Properties predicted by machine learning (not first-principles results).

With ML-r2SCAN, we obtain for Bi5Ru4Mn in No. 12 a reflectance (550 nm) of 52.8 %.
With ML-r2SCAN, we obtain for VNi2Pt in No. 119 a reflectance (550 nm) of 67.8 %.
With ML-r2SCAN, we obtain for La2Mn4Ge3Si in No. 44 a reflectance (550 nm) of 47.7 %.
With ML-r2SCAN, we obtain for Sc2SbS in No. 194 a reflectance (550 nm) of 40.9 %.
Calculations on Hf12Si3B2C4S3 in No. 189 with ML-r2SCAN yield a reflectance (550 nm) of 48.3 %.
With ML-r2SCAN, we obtain for TbBe13 in No. 226 a reflectance (550 nm) of 46.9 %.
With ML-r2SCAN, we obtain for LaPdPtGa2 in P4/nmm a reflectance (550 nm) of 53.8 %.
With ML-r2SCAN, we obtain for TaMoB2 in No. 11 a reflectance (550 nm) of 50.6 %.
Calculations on NiHg4As4P6 in F-43m with ML-r²SCAN+rVV10 yield a reflectance (550 nm) of 41.8 %.
Calculations on ScCrRuSi2 in No. 119 with ML-r2SCAN yield a reflectance (550 nm) of 51.9 %.
Calculations on LaCa2Co2 in I4/mmm with ML-r2SCAN yield a reflectance (550 nm) of 53.6 %.
Calculations on CoTb4Pt in No. 123 with ML-r2SCAN yield a reflectance (550 nm) of 51.5 %.
Calculations on YMg2As2 in No. 164 with ML-r2SCAN yield a reflectance (550 nm) of 25.0 %.
With ML-r2SCAN, we obtain for La2Pt2Cu in No. 12 a reflectance (550 nm) of 44.7 %.
Calculations on Y4Lu4Mg2Si3Ni2 in No. 20 with ML-r2SCAN yield a reflectance (550 nm) of 50.0 %.
With ML-r2SCAN, we obtain for Ca2Pt4AlGe3 in P-4m2 a reflectance (550 nm) of 57.8 %.